Compound & Space group & System & Functional & k$_L$ (no isotope scattering) [W m-1 K-1] \\
\hline
Bi$_3$SbTe$_6$ & R$\bar{3}$m, no. 166 & at 300 K & ML-r2SCAN+rVV10 & 1.28 \\
BaHgTe$_2$ & I$\bar{4}$2d, no. 122 & at 300 K & ML-DFT (r2SCAN) & 0.284 \\